Estimates, from a fitted model

Columns: ML-estimated highest phonon frequency [meV]; ML-estimated bulk modulus [GPa]
Al1 Cr1 S3 58.3, 53
CeCd0.686Zn0.014Sb2 (P4/nmm, tetragonal) 21.2, 63
Rb2PdCl4 (rubidium tetrachloropalladate) (P4/mmm, tetragonal) 40.7, 13.5
Br1 La1 Te1 21.6, 44.3
As2 Ca2 O8 Sr1 112, 85
Ca3 Cu1 O8 Si2 128, 107
Al4 Sr2 Te11 Zn1 Zr1 45.1, 26.0
H10 Mn1 N10 391, 16.0
Br6 Hg1 Se2 32.9, 13.1
H1 O5 Pb2 V1 (P-1, triclinic) 234, 36.0
Ca2 Mn1 Mo1 O6 93.9, 137
Sr3HfAs2WO13 120, 81
Al1 Er1 O6 Yb2 91.2, 171
Ir2 La2 O7 80.2, 179
Fe1 Ir1 O4 92.9, 256
KP4BrO6 140, 17.8
AgTe2Cl 24.8, 28.3
CdNiSe2O6 101, 70
Sr9Ti7O27 82.2, 163
Na2 Pd2 Pt1 31.8, 89
Li1 Nb3 O12 W2 110, 154
Ag2 Ge1 S4 Zn1 48.9, 62
H6 O6 P3 Y1 305, 24.4
H2 Li2 O5 Tb2 248, 92
Au1 Cs1 I4 23.9, 11.3
Rb2LiSc0.99Cr0.01F6 63.1, 44.2
O6 Zn5 72.1, 145
Rh2 Ti1 (Pnma, orthorhombic) 33.8, 218
Rb2 Se9 Si3 Ti1 (P63/m, hexagonal) 65.9, 21.2
Bi7 K3 O12 76.7, 29.7
Bi6 In2 Sr5 (Pbam, orthorhombic) 18.7, 34.8
Rb2PbBr4 15.4, 12.5